Machine-learning estimates, not calculations

| Crystal | Theory | Work of separation [J/m^2] |
|---|---|---|
| Fm-3m CoSi2(111) on Pm-3m LaCd(110) | surrogate r²SCAN+rVV10 | 2.7 |
| LaNi2(111) grown on Co2AlSi2(0001) | surrogate r²SCAN+rVV10 | 2.8 |
| RbDyS2(11-20) grown on NaYS2(0001) | surrogate r²SCAN+rVV10 | 0.7 |
| I4/mmm MoSi2(101) on Pm-3m SrTl(100) | surrogate r²SCAN+rVV10 | 2.2 |